# Machine-learning estimates for possibly hypothetical materials (not first-principles results)

When CaLa(O2)2F in Cmcm (T = 300 K) is calculated with ML-r²SCAN, the anharmonic phonon linewidth as a percentage of phonon frequency (weighted by heat capacity) is 4.72.

We ran ML-r2SCAN+rVV10 on IrSbS4 in C2/m (T = 300 K) and found that its anharmonic phonon linewidth as a percentage of phonon frequency (weighted by heat capacity) is 0.52.

When MgSeO4 in P2_1/c (T = 300 K) is calculated with ML-r2SCAN+U, the anharmonic phonon linewidth as a percentage of phonon frequency (weighted by heat capacity) is 1.96.

We ran ML-r²SCAN on Ge3Sn2O(PO4)6 in C2/m (at 300 K) and found that its anharmonic phonon linewidth as a percentage of phonon frequency (weighted by heat capacity) is 2.76.

We ran ML-r²SCAN on NiRuSbO6 in P42nm (at 300 K) and found that its anharmonic phonon linewidth as a percentage of phonon frequency (weighted by heat capacity) is 0.85.

When ScNb3S6 in P6_3/mcm (T = 300 K) is calculated with ML-r²SCAN, the anharmonic phonon linewidth as a percentage of phonon frequency (weighted by heat capacity) is 0.47.

When AgNb(PO4)2 in P21/m (at 300 K) is calculated with ML-r²SCAN, the anharmonic phonon linewidth as a percentage of phonon frequency (weighted by heat capacity) is 4.20.

We ran ML-r²SCAN on Y2ZrO5 in Pnma (T = 300 K) and found that its anharmonic phonon linewidth as a percentage of phonon frequency (weighted by heat capacity) is 2.32.

We ran ML-r²SCAN on Ca4Zr3Al2SiO15 in P2_12_12_1 (T = 300 K) and found that its anharmonic phonon linewidth as a percentage of phonon frequency (weighted by heat capacity) is 2.80.

We ran ML-r2SCAN+rVV10 on Al3PS3 in Cm (T = 300 K) and found that its anharmonic phonon linewidth as a percentage of phonon frequency (weighted by heat capacity) is 0.62.

We ran ML-r2SCAN+rVV10 on BaSrAs2 in P-62m (T = 300 K) and found that its anharmonic phonon linewidth as a percentage of phonon frequency (weighted by heat capacity) is 1.70.

We ran ML-r²SCAN on Be5S3Se2 in I-4m2 (T = 300 K) and found that its anharmonic phonon linewidth as a percentage of phonon frequency (weighted by heat capacity) is 0.33.

We ran ML-r²SCAN on CaAgSb in Pnma (T = 300 K) and found that its anharmonic phonon linewidth as a percentage of phonon frequency (weighted by heat capacity) is 5.52.

When Li2VO2N in Cmc2_1 (T = 300 K) is calculated with ML-r²SCAN, the anharmonic phonon linewidth as a percentage of phonon frequency (weighted by heat capacity) is 1.58.

We ran ML-r²SCAN on Li3Y(LuO3)2 in R-3 (T = 300 K) and found that its anharmonic phonon linewidth as a percentage of phonon frequency (weighted by heat capacity) is 5.91.

We ran ML-r2SCAN+rVV10 on BaAu2SiSe3S in P1 (T = 300 K) and found that its anharmonic phonon linewidth as a percentage of phonon frequency (weighted by heat capacity) is 3.20.

We ran ML-r²SCAN on K2Zn3(SeO3)4 in C2/c (T = 300 K) and found that its anharmonic phonon linewidth as a percentage of phonon frequency (weighted by heat capacity) is 6.96.

We ran ML-r²SCAN on ScBO3 in R-3c (T = 300 K) and found that its anharmonic phonon linewidth as a percentage of phonon frequency (weighted by heat capacity) is 1.00.

We ran ML-r²SCAN on Y2BiInO7 in Imma (T = 300 K) and found that its anharmonic phonon linewidth as a percentage of phonon frequency (weighted by heat capacity) is 4.82.

We ran ML-r2SCAN+U on CaCoF5 in C2/c (T = 300 K) and found that its anharmonic phonon linewidth as a percentage of phonon frequency (weighted by heat capacity) is 6.39.

We ran ML-r²SCAN on Li2BaSiO4 in P2_1/c (T = 300 K) and found that its anharmonic phonon linewidth as a percentage of phonon frequency (weighted by heat capacity) is 3.29.

We ran ML-r²SCAN on TiNb3O6 in R3 (T = 300 K) and found that its anharmonic phonon linewidth as a percentage of phonon frequency (weighted by heat capacity) is 1.18.

When AuBS3 in C2/m (at 300 K) is calculated with ML-r²SCAN, the anharmonic phonon linewidth as a percentage of phonon frequency (weighted by heat capacity) is 1.39.

We ran ML-r2SCAN+rVV10 on HoAgS2 in P-421m (at 300 K) and found that its anharmonic phonon linewidth as a percentage of phonon frequency (weighted by heat capacity) is 4.32.